Output of a DFT surrogate for real and hypothetical materials (not first-principles results)

Task: estimate the ML-r2SCAN+rVV10 result for the Al (111)/single-layer WSSe (S side down) junction.
Answer: unrelaxed separation energy per unit area 0.39 J m⁻²

Task: estimate the ML-DFT (r2SCAN) result for a-HfO2 with a largely disordered Ca3Rh overlayer (remark: a learned potential made the glass; this method failed a lab check).
Answer: effective work function 3.30 eV

Task: estimate the ML-DFT (r2SCAN) result for the La6C2O2Mo (001) surface [C2/m, monoclinic].
Answer: specific surface energy 0.62 J m⁻²

Task: estimate the ML-DFT (r2SCAN) result for Y8Sc7InO24 [P-1, triclinic] (300 K).
Answer: phonon thermal conductivity of the isotopically pure crystal 3.9 W/m·K

Task: estimate the ML-DFT (r2SCAN) result for Ba2RhPS6 [P63/mmc, hexagonal].
Answer: hole effective mass 1.29 m_e

Task: estimate the ML-DFT (r2SCAN) result for FeCo2Ni5 [P1, triclinic].
Answer: intraband plasma frequency 5.77 eV

Task: estimate the ML-DFT (r2SCAN) result for the (100) surface of Mg6BeZnTe8 [P-42m].
Answer: specific surface energy 0.38 J m⁻²

Task: estimate the ML-r2SCAN+rVV10 with HSE06 band edges result for Mo(110) on C(001) (diamond structure).
Answer: Schottky barrier to the conduction band 4.25 eV